Estimates from a network trained on simulations for real and hypothetical materials (not simulated directly).

monoclinic C₁₀H₁₂N₂O₁₀Zn₂ (102̄) surface (No. 14), from the bulk band edges; ML-r2SCAN+rVV10; VBM depth below vacuum: 6.71 eV
orthorhombic Ge₄SiN₄ (101) surface (No. 58); ML-DFT (r2SCAN); VBM depth below vacuum: 4.99 eV